Machine-learning estimates, not calculations

At the estimated HSE06 level, Ta on W's site next to interstitial Mn in bulk 2H-WSe2 (remark: shallow levels aren't counted) shows a transition level for +2/+1 relative to the VBM of 0.64 eV.

At the estimated HSE06 level, the O_Zr-Zn_Zr pair in HfZrO4 (Pc) (an ordered alloy) (remark: shallow levels aren't counted) shows a -2/-3 charge-state transition energy above the VBM of 3.38 eV.

According to ML-predicted HSE06, one P atom in place of a host Si atom as a nearest neighbour of interstitial H in silicon (remark: shallow levels aren't counted) has a thermodynamic charge transition level (+2/0) from the valence band of 0.08 eV.

At the surrogate HSE06 level, La on Hf's site next to Na on Hf's site in monoclinic HfO2 (remark: shallow levels aren't counted) shows a (+1/0) level measured from the valence band maximum of 0.54 eV.

At the estimated HSE06 level, a nearest-neighbor pair of a Ni_i interstitial and substitutional Hf on the Al sublattice in wurtzite AlN (remark: shallow levels aren't counted) shows a +2/+1 charge-state transition energy above the VBM of 1.81 eV.

According to estimated HSE06, selenium substituting for sulfur next to interstitial nickel in bulk 2H-WS2 (remark: shallow levels aren't counted) has a ε(+1/0) referenced to the valence band edge of 0.62 eV.

According to ML-estimated HSE06, Cl replacing an O atom paired with S at an O site in cubic Y2O3 (Ia-3) (remark: shallow levels aren't counted) has an energy of the +5/+3 transition above the valence band top of 0.74 eV.

At the estimated HSE06 level, a complex of an interstitial Fe atom and a single Li interstitial at nearest-neighbour separation in wurtzite GaN (P63mc) (remark: shallow levels aren't counted) shows a transition level above valence band (+2/+1) of 2.14 eV.

According to ML-predicted HSE06, Mn substituting for Si adjacent to a single Zr atom replacing Si in Si2N2O (Cmc21) (remark: shallow levels aren't counted) has a transition level above valence band (0/-1) of 2.55 eV.

At the ML-predicted HSE06 level, substitutional As on the O sublattice next to a Fe interstitial in quartz-type GeO2 (remark: shallow levels aren't counted) shows a thermodynamic charge transition level (+3/+2) from the valence band of 1.08 eV.

According to surrogate HSE06, a Sc_Al substitution beside Lu at an Al site in α-Al2O3 (remark: shallow levels aren't counted) has a ε(+1/0) − E_V of 0.53 eV.

At the ML-predicted HSE06 level, Al in place of one Ti atom paired with Cl replacing an O atom in anatase TiO2 (I41/amd) (remark: shallow levels aren't counted) shows a +6/+2 level, VBM-referenced of 0.92 eV.